Machine-learning estimates, not calculations

Crystal & Space group & Case & Method & Result \\
\hline
monoclinic HfO2 & - & 1NN complex of C substituting for O with the Ni_Hf substitutional defect & ML-estimated HSE06 & E_B (neutral) 5.72 eV \\
hexagonal GaN & - & complex of F at an interstitial site and a vacancy left by a missing N atom at nearest-neighbour separation & ML-predicted HSE06 & defect-pair binding energy for v_N(+1) + F_i(+1) → v_N–F_i(+2) 2.65 eV \\
molybdenite (MoS2) & P63/mmc & Y on Mo's site next to interstitial H & estimated HSE06 & binding energy (positive if they attract) (Y_Mo(-1) + H_i(+1) → Y_Mo–H_i(0)) 0.86 eV \\
bixbyite In2O3 & - & Zr-on-In substitution and a single Ag atom replacing In side by side & surrogate HSE06 & binding energy of the -1 complex 0.96 eV \\
hexagonal La2O3 & - & F_O-Mn_La complex & ML-predicted HSE06 & binding energy in the neutral charge state 2.9 eV \\
HfZrO4 & Pc & complex of a barium atom occupying a hafnium site and a Zn_Hf substitution, an ordered alloy & ML-HSE06 & fixed-charge binding energy (q = 0) 1.68 eV \\
SiGe, ordered as zinc blende (the real alloy is random) & - & complex of Si at a Ge site and the Ge vacancy & surrogate HSE06 & complex binding energy with E_F at the conduction band's bottom 0.36 eV \\
zinc-blende InP & - & Fe in place of one In atom next to Sc substituting for In & ML-predicted HSE06 & binding energy (positive if they attract) (between neutral defects) 0.02 eV \\
beta-Ga2O3 & - & first-neighbour pair formed by a single N atom replacing O and interstitial Be & surrogate HSE06 & energy gain upon N_O(+1) + Be_i(+2) → N_O–Be_i(+3) -0.57 eV \\
wurtzite AlN & - & V_Al-Cl_i complex & ML-HSE06 & binding energy of the neutral pair 4.96 eV \\
monoclinic ZrO2 & - & complex of the O_i defect and Lu on the Zr sublattice at nearest-neighbour separation & ML-predicted HSE06 & charge-conserving binding energy for Lu_Zr(-1) + O_i(+2) → Lu_Zr–O_i(+1) 0.78 eV \\
cuprite Cu2O & - & Ge replacing a Cu atom paired with P replacing a Cu atom & ML-estimated HSE06 & complex binding energy for total charge -1 0.31 eV \\
diamond & - & Fe_C-N_C pair & ML-HSE06 & binding energy (positive if they attract) (Fe_C(0) + N_C(+1) → Fe_C–N_C(+1)) 2.23 eV \\
diamond-cubic Ge & Fd-3m & Sn occupying one Ge site directly beside interstitial F & ML-predicted HSE06 & binding energy (positive if they attract) (Sn_Ge(0) + F_i(+1) → Sn_Ge–F_i(+1)) -0.02 eV \\
InGaZnO4 & P2/m & Mn_Zn-Zr_Zn pair, an ordered alloy & ML-predicted HSE06 & complex binding energy with E_F at mid-gap 0.14 eV \\
silicon & - & nearest-neighbour configuration of the Be_i defect and an extra C atom between lattice sites & estimated HSE06 & binding energy (positive if they attract) (Fermi level at mid-gap) 2.11 eV \\
α-Al2O3 & - & C replacing an O atom next to a vacant Al site & estimated HSE06 & binding energy evaluated at the valence band's top 4.21 eV \\
rutile SnO2 & - & calcium replacing a tin atom paired with tellurium at an oxygen site & surrogate HSE06 & binding energy for Ca_Sn(0) + Te_O(+4) → Ca_Sn–Te_O(+4) 4.63 eV \\
h-BN & - & nearest-neighbour configuration of an interstitial Cu atom and the Be-on-B substitution & ML-estimated HSE06 & binding energy (positive if they attract) (Be_B(-1) + Cu_i(+1) → Be_B–Cu_i(0)) 1.8 eV \\
wurtzite BeO & - & nearest-neighbor pair of a Be vacancy and La substituting for Be & ML-predicted HSE06 & charge-neutral pair binding energy 8.78 eV \\
2H-WSe2 & P63/mmc & interstitial C atom with a single Zn atom replacing W as its nearest neighbour & ML-HSE06 & binding energy (positive if they attract) (Fermi level at the valence band's top) 1.64 eV \\
zinc-blende BAs & - & missing As atom beside a Sb atom occupying a B site & ML-HSE06 & neutral-state association energy 3.92 eV \\
α-quartz SiO2 & - & Ga on Si's site next to interstitial H & estimated HSE06 & complex binding energy for total charge +1 0.66 eV \\
4H-SiC & P63mc & Ba occupying one C site next to the H_i defect & surrogate HSE06 & binding energy in the neutral charge state 2.68 eV \\
zinc-blende GaP & F-43m & Zn occupying one Ga site and substitutional Ag on the Ga site on neighbouring sites & estimated HSE06 & binding energy (positive if they attract) (Ag_Ga(0) + Zn_Ga(-1) → Ag_Ga–Zn_Ga(-1)) 0.13 eV \\
zinc-blende GaAs & F-43m & F on the As site next to Te in place of one As atom & estimated HSE06 & binding energy of the pair in charge state +3 -0.35 eV \\
zinc-blende ZnSe & - & Sr substituting for Zn and a vacancy left by a missing Se atom on neighbouring sites & surrogate HSE06 & binding energy with the Fermi level at the valence band's top 0.66 eV \\
beta-Si3N4 & - & B on Si's site next to Sn on Si's site & ML-HSE06 & binding energy (positive if they attract) (between neutral defects) 0.32 eV \\
rock-salt MgO & - & complex of C replacing an O atom and Li on the Mg site & ML-predicted HSE06 & binding energy of the complex formed via C_O(0) + Li_Mg(-1) → C_O–Li_Mg(-1) 0.18 eV \\
rutile GeO2 & P42/mnm & complex of the Sb-on-Ge substitution and W at a site normally held by Ge at nearest-neighbour separation & ML-estimated HSE06 & binding energy (attraction positive) for Sb_Ge(+1) + W_Ge(+2) → Sb_Ge–W_Ge(+3) -0.66 eV \\
GaSb-I & - & interstitial F next to a vacancy left by a missing Sb atom & ML-estimated HSE06 & binding energy of the -2 complex 0.88 eV \\
hafnon, HfSiO4 & - & one Y atom in place of a host Si atom paired with a single Ga atom replacing Hf at nearest-neighbour distance & estimated HSE06 & binding energy of the 0 complex 1.55 eV \\